Machine-learning estimates for possibly hypothetical materials (not simulated directly).

When monoclinic Ta8Fe2Au [C2/m, #12] is calculated with ML-DFT (r2SCAN), the elastic modulus c12 is 155 GPa.

When orthorhombic Ca2AuGa [Amm2, #38] is calculated with ML-DFT (r2SCAN), the elastic modulus c12 is 39 GPa.